{"formula": "TaPdAu", "sg": "Imm2", "case": "(013) surface", "xc": "ML-r2SCAN", "surface formation energy [J/m²]": 2.04}
{"formula": "ordered SrSnAs1.5P0.5", "sg": "C2", "case": "(10-1) facet", "xc": "ML-r²SCAN+rVV10", "surface formation energy [J/m²]": 0.64}
{"formula": "Cd1 In1 Li1 S3", "sg": "Cm", "case": "(51-2) facet", "xc": "ML-r2SCAN", "surface formation energy [J/m²]": 0.53}
{"formula": "Al1 Li1 Mg4 Te8 Zn2", "sg": "I-4m2", "case": "(100) facet", "xc": "ML-r2SCAN", "surface formation energy [J/m²]": 0.39}
{"formula": "B1 Cr2 La1 O6", "sg": "P21/c", "case": "(210) facet", "xc": "ML-r2SCAN", "surface formation energy [J/m²]": 1.38}
{"formula": "As1 Ga1 Mg2 N4", "sg": "Pmn21", "case": "(010) facet", "xc": "ML-r2SCAN", "surface formation energy [J/m²]": 1.38}
{"formula": "C1 Hf2", "sg": "P-31m", "case": "(11-21) facet", "xc": "ML-r2SCAN", "surface formation energy [J/m²]": 2.20}
{"formula": "Ge2 In4 S11 Sn4", "sg": "R3m", "case": "(10-17) facet", "xc": "ML-r²SCAN+rVV10", "surface formation energy [J/m²]": 0.41}